Predictions of a model fitted to DFT for possibly hypothetical materials.

ML-DFT-r2SCAN run on Na2ThScCdS2F7 (Cm) finished: hole mass = 1.97 m_e
ML-DFT-r2SCAN run on Ga4B6O15 (R-3) finished: hole mass = 5.6 m_e
ML-r2SCAN+rVV10 run on LaUO2I2 (P4mm) finished: hole mass = 19.7 m_e
ML-DFT-r2SCAN run on In6UO12 (R-3) finished: hole mass = 4.7 m_e
ML-r2SCAN+U run on Li9Mn10O20 (P1) finished: hole mass = 10.7 m_e
ML-r2SCAN+rVV10 run on Cs3Sc3NpSe8 (R-3m) finished: hole mass = 3.08 m_e
ML-DFT-r2SCAN run on YTaZn2SnO8 (P-1) finished: hole mass = 4.0 m_e
ML-r2SCAN+rVV10 run on Li2KYBr6 (P2_1/c) finished: hole mass = 5.0 m_e